Hf2Th3GeN8 [Fmmm], at 300 K by ML-r2SCAN → lattice thermal conductivity without isotope scattering 4.1 W/m-K
Pb12RbZr11O36 [P1, no. 1] by ML-HSE06 → formation enthalpy -2.42 eV atom⁻¹